{"formula": "amorphous silicon yttrium oxynitride (Si0.92Y0.08O0.784N0.784)", "xc": "ML-r²SCAN with HSE06's shift", "remark": "a learned potential made the glass; this method failed a lab check", "estimated Tauc gap [eV]": 4.9}
{"formula": "tetragonal ordered Te0.8Se1.2SAs2", "sg": "P-421m, #113", "xc": "ML-r2SCAN", "incompressibility [GPa]": 17}
{"formula": "Ba2CuBi", "sg": "Fm-3m", "xc": "ML-r²SCAN+rVV10", "incompressibility [GPa]": 30}
{"formula": "monoclinic RbHgSbSe3", "sg": "P21/c, #14", "case": "antimony vacancy defect", "xc": "ML-DD-RSH-CAM", "remark": "further charges may be stable", "transition level ε(−/0) measured from the VBM [eV]": 1.0}
{"formula": "Sb", "sg": "R-3m", "case": "dilute Cd solute", "xc": "ML-r²SCAN+rVV10", "solution energy E_sol (elemental solute reference) [eV]": 0.4}
{"formula": "C5H4FNO2", "sg": "P21/c", "xc": "ML-r²SCAN+rVV10", "average electron effective mass [m₀]": 5}
{"formula": "tetragonal Cs4CdTe3", "sg": "P42/mnm, #136", "case": "tellurium vacancy defect, in the growth regime where the defect forms most readily", "xc": "ML-r²SCAN+rVV10 with HSE06 band edges", "remark": "further charges may be stable", "formation energy with the Fermi level at midgap [eV]": 1.0}
{"formula": "monoclinic Cs4Ge(P2Te6)2", "sg": "C2/c, #15", "xc": "ML-r²SCAN+rVV10", "average electron effective mass [m₀]": 0.8}
{"formula": "tetragonal ZrNi2", "sg": "I4/mmm, #139", "xc": "ML-r2SCAN", "plasma energy [eV]": 4.4}
{"formula": "orthorhombic La6InGa2", "sg": "Immm, #71", "case": "diffusion of interstitial gallium, path: the easiest", "xc": "ML-r²SCAN on a learned potential's paths", "activation barrier for hopping [eV]": 0.7}
{"formula": "tetragonal ordered Mg0.5Zn0.5GeAs2", "sg": "I-42m, #121", "case": "(102) surface plane", "xc": "ML-r²SCAN+rVV10", "E_surf [J m-2]": 0.8}
{"formula": "Hg2CdTe2Se", "sg": "Cmc21", "case": "interstitial Ge", "xc": "an ML model of the study of a defect (r²SCAN+rVV10, against HSE06's band edges)", "remark": "further charges may be stable", "defect formation energy for a midgap Fermi level, minimized over the allowed atomic chemical potentials [eV]": 1.1}
{"formula": "orthorhombic Ca3V", "sg": "Pnma, #62", "xc": "ML-r2SCAN", "elastic shear modulus [GPa]": 12}
{"formula": "crystalline Zr3Al gate electrode on amorphous HfSiO4", "xc": "ML-r2SCAN", "remark": "a learned potential made the glass", "unrelaxed W_sep [J m-2]": 2.8}
{"formula": "amorphous Ga34Se66", "xc": "ML-r²SCAN+D3", "remark": "a learned potential made the glass", "energy of formation [eV/atom]": -0.5}
{"formula": "Rb(NH3)2I", "sg": "C2/c", "xc": "ML-r²SCAN+rVV10", "elastic shear modulus [GPa]": 6}